Neural-network predictions (not simulated directly)

ML-r²SCAN predicts that monoclinic La15AlO16(O2)8 (Cm) has a formation energy of -3.03 eV/atom.

ML-r²SCAN gives CsYbGaSe3 (Cmcm) a formation energy of -1.49 eV/atom.

ML-HSE gives monoclinic NiIn2SnO6 (P2_1/c) a formation energy of -1.57 eV/atom.

ML-r²SCAN gives cubic Sc8AlNi4P4S7 (P-43m) a formation energy of -1.60 eV/atom.

ML-r2SCAN+rVV10 gives monoclinic GeI2Cl5 (P2_1/c) a formation energy of -0.70 eV/atom.

ML-r²SCAN predicts that Li4RaGa2P4 (Immm) has a formation energy of -0.79 eV/atom.

ML-r²SCAN predicts that rhombohedral YPd4GaAl2 (R-3m) has a formation energy of -0.85 eV/atom.

ML-r²SCAN gives monoclinic Ba4Ra2Ir3W6O30 (C2/m) a formation energy of -2.39 eV/atom.

ML-r²SCAN gives orthorhombic BaSnF4 (Amm2) a formation energy of -3.30 eV/atom.

ML-r²SCAN predicts that rhombohedral La3Hf2Al2Ge6Rh6 (R-3m) has a formation energy of -0.92 eV/atom.

ML-r²SCAN predicts that tetragonal KSc2Ti2Co5S2 (P4/mmm) has a formation energy of -0.75 eV/atom.

ML-r2SCAN+rVV10 predicts that tetragonal CuHgZnAlTe4 (I-4) has a formation energy of -0.37 eV/atom.

ML-r2SCAN+U gives rhombohedral SrV4SnMoO14 (R-3) a formation energy of -2.40 eV/atom.

ML-r2SCAN+rVV10 gives triclinic C10H22I2Cl4O2 (P-1) a formation energy of -0.28 eV/atom.

ML-r²SCAN gives Cu2S (Imm2) a formation energy of -0.15 eV/atom.

ML-r²SCAN gives Pr6YGa (P4/mmm) a formation energy of -0.11 eV/atom.

ML-r2SCAN+rVV10 gives Y3P4 (P-1) a formation energy of -1.48 eV/atom.

ML-r²SCAN gives tetragonal Y14In10Ir5Pt6 (I4/mcm) a formation energy of -0.95 eV/atom.

ML-r2SCAN+rVV10 gives monoclinic Hg2CdS3 (Cc) a formation energy of -0.40 eV/atom.

ML-r²SCAN gives SmCuSb2 (P4/nmm) a formation energy of -0.75 eV/atom.

ML-r2SCAN+U gives orthorhombic Li2FeMg(PO4)2 (Pmc2_1) a formation energy of -2.59 eV/atom.

ML-r²SCAN gives rhombohedral Na2Ti4Ca4VN11 (R-3m) a formation energy of -1.33 eV/atom.

ML-r²SCAN predicts that tetragonal CrPd4Cu3 (P4/mmm) has a formation energy of -0.12 eV/atom.

ML-r²SCAN predicts that monoclinic Mg3NiGa3 (C2/m) has a formation energy of -0.24 eV/atom.